Machine-learning estimates, not calculations

compound & functional & remark & result \\
\hline
Pd (111) bonded to Ta-terminated TaN (0001) (tungsten carbide type) & ML-predicted r²SCAN+rVV10 & this method has passed no lab check, and failed one on pairs that react & ideal work of separation (W_sep) 5.66 J/m2 \\
α-CdP₂ (010) covered by orthorhombic NiGe (001) & ML-predicted r²SCAN+rVV10 & this method failed a lab check: work of separation & separation work 1.62 J/m2 \\